{"formula": "In6IBr5", "sg": "C2/m, no. 12", "case": "(010)-oriented surface, from the bulk band edges", "xc": "ML-HSE06 hybrid DFT", "ionization potential [eV]": 4.62}
{"formula": "NpNa4O5", "sg": "I4/m, no. 87", "case": "(120)-oriented surface, from the bulk band edges", "xc": "ML-HSE06 hybrid DFT", "ionization potential [eV]": 5.31}